In place of calculations or measurements, all entries below give a machine-learned model's estimate of what the named method would yield. Some random noise has been added.

The segregation energy per atom (most stable interface position minus a position inside the semiconductor) obtained with ML-predicted r2SCAN for an interstitial H atom at the interface between Nb and Si(001) (remark: an idealized interface) is -1.43 eV.
As for the Ti interstitial at the NiGe/Si(001) interface (remark: an idealized interface), the solute segregation energy (energy with the dopant at its preferred interface site less that with it in the semiconductor) with ML-predicted r2SCAN comes out at -2.0 eV.
For one Bi atom in place of a host Si atom in the interfacial region of amorphous Ba0.8La0.2O1.1/Si(001) (remark: an idealized interface; a learned potential made the glass), the segregation energy (energy change on moving the dopant from inside the semiconductor to its most stable interface site) at the ML-predicted r2SCAN level of theory is -0.28 eV.
[ML-predicted HSE06] The defect-pair binding energy for the first-neighbour pair formed by an interstitial H atom and an extra S atom between lattice sites in germanium (remark: all defects neutral) is about 0.6 eV.
Our ML-predicted r2SCAN+rVV10 estimate of the relaxed separation energy per unit area for Rh(111)/baddeleyite-type ZrO2(-111) with 13.5 B atoms per square nanometre between film and substrate (remark: this method failed a lab check: a work of adhesion's change between two substrates) is 1.90 J/m2.
Checked the ML-predicted r2SCAN interfacial dopant segregation energy for a single Ge atom replacing Si at the boundary between Si(110) and a film of Os (remark: an idealized interface) and got about 0.30 eV.
Next is interstitial Sc in the interfacial region of VGe2 (CrSi2 type)/Si(001) (remark: an idealized interface), where ML-predicted r2SCAN puts the best-site segregation energy at about -2.9 eV.
At the ML-predicted HSE06 level, the defect-pair binding energy for a single W atom replacing B and an interstitial Mn atom in adjacent positions in the cubic BN lattice (remark: all defects neutral) is 0.6 eV.
Using ML-predicted HSE06, we find that the interstitial-to-cluster binding energy for a vacant site bordered by two Ge in substitutional positions in Si (Fd-3m) with interstitial Ti attached (remark: all defects neutral) is 3.10 eV.
The interface segregation energy (lowest-energy interface site minus semiconductor bulk site) for an extra Cu atom between lattice sites located at the Si(111)/CoSi boundary (remark: an idealized interface), according to ML-predicted r2SCAN, is -1.25 eV.
In this work, the pair dissociation energy (energy needed to split the neutral pair into isolated neutral defects) for the nearest-neighbour pair of the H_O substitutional defect and an extra Mo atom between lattice sites in Y2O3 at the ML-predicted HSE06 level is 2.2 eV.
Based on ML-predicted r2SCAN, the minimum segregation energy (interface minus semiconductor interior, at the most favourable site) for a single Zn interstitial at the alpha-FeSi2/Ge(001) interface (remark: an idealized interface) is estimated at -2.5 eV.
The ML-predicted r2SCAN data give the work of separation after relaxation for the Mo(110)/Na2O(111) (antifluorite structure) interface after the addition of 13.5 N atoms per square nanometre (remark: not checked against measurements) as 0.38 J/m².
